Machine-learning estimates, not calculations

TaN(10-10) (P-6m2)/Sr₃Sn₂O₇(100) by ML-predicted r2SCAN+rVV10 (remark: this method failed a lab check: work of separation) -> W_sep 1.22 J/m^2
LaMg₂(100)/LiPb(10-11) by ML-predicted r2SCAN+rVV10 -> W_sep 1.68 J/m^2
KCl(110) (rock salt type) covered by CoAl(110) by ML-predicted r2SCAN+rVV10 (remark: this method failed a lab check: a work of adhesion's change between two substrates) -> W_sep 0.38 J/m^2
Pm-3m FeNi3(100) on C2/c LiTa3O8(110) by ML-predicted r2SCAN+rVV10 (remark: this method failed a lab check: work of separation) -> W_sep 1.49 J/m^2
bcc W(100)/RbI(110) by ML-predicted r2SCAN+rVV10 (remark: this method failed a lab check: work of separation) -> W_sep 0.65 J/m^2
ScAlN₂(010) [wurtzite (10-10)]/HfO₂(001) (Pbca) by ML-predicted r2SCAN+rVV10 -> W_sep 2.35 J/m^2
AuZn(110)/MoP(10-11) by ML-predicted r2SCAN+rVV10 -> W_sep 2.69 J/m^2
ScPt(110)/ScSb(100) by ML-predicted r2SCAN+rVV10 -> W_sep 1.59 J/m^2
Ni₃Sn₄(100)/LiO(0001) by ML-predicted r2SCAN+rVV10 (remark: this method failed a lab check: work of separation) -> W_sep 2.68 J/m^2
Au(110)/CaIn₂P₂(0001) by ML-predicted r2SCAN+rVV10 (remark: this method failed a lab check: work of separation) -> W_sep 2.27 J/m^2
Ni₃C(01-12)/MgCO₃(10-14) by ML-predicted r2SCAN+rVV10 (remark: this method failed a lab check: work of separation) -> W_sep 0.84 J/m^2
DyH₂(111)/TaIr₃(111) by ML-predicted r2SCAN+rVV10 -> W_sep 3.12 J/m^2
HfW₂(111)/ZrB₁₂(111) by ML-predicted r2SCAN+rVV10 -> W_sep 8.23 J/m^2
Be(0001)/CuInSe₂(101) by ML-predicted r2SCAN+rVV10 (remark: this method failed a lab check: work of separation) -> W_sep 1.03 J/m^2
PrMg(100)/LaMg(100) by ML-predicted r2SCAN+rVV10 -> W_sep 1.83 J/m^2
P6/mmm YGa2(10-11) on R-3m RbYS2(0001) by ML-predicted r2SCAN+rVV10 (remark: this method failed a lab check: work of separation) -> W_sep 0.26 J/m^2